Formula & Symmetry & Functional & Remark & Predicted band gap [eV] \\
\hline
TlAgS₂ & C2/c, #15 & ML-GW (G₀W₀@r²SCAN) & - & 0.9 \\
GaNiV & F-43m, #216 & ML-HSE & - & 0.5 \\
Cs2Sn4At5I5 & Immm & ML-GW (G₀W₀@r²SCAN) & - & 1.4 \\
ordered Na₀.₅Li₀.₅DyO₂ & I4cm, #108 & ML-GW (G₀W₀@r²SCAN) & 4f levels left out & 5.9 \\
AgPrBaSe₂S & Cmcm, #63 & ML-HSE & 4f levels left out & 2.1 \\
RuRaO₃ & R-3m, #166 & ML-HSE & - & 1.2 \\
RuTl₂OFBr₅ & Pnma, #62 & ML-HSE & - & 1.2 \\
NbAgSe₃ & Pnma, #62 & ML-HSE & - & 0.5 \\
TiLi₅P₃ & C2/c, #15 & ML-G0W0 with spin-orbit coupling & - & 1.6 \\
Ca₂RaGe₃S₉ & P-1, #2 & ML-HSE & - & 3.4 \\
In₂SrAs₂ & P2/m, #10 & ML-HSE & - & 0.7 \\
PtNa₂S₂ & Cc, #9 & ML-HSE & - & 2.3 \\
ordered Ba₀.₅Sr₃.₅WPt₃O₁₂ & Amm2, #38 & ML-HSE & - & 0.6 \\
Pt2HfO6 & P42/mnm & ML-HSE & - & 2.3 \\
InAg₃GeO₅ & P2₁/m, #11 & ML-HSE & - & 1.4 \\
Ag₃Li₃Te₂Se₄ & C2, #5 & ML-HSE & - & 0.8 \\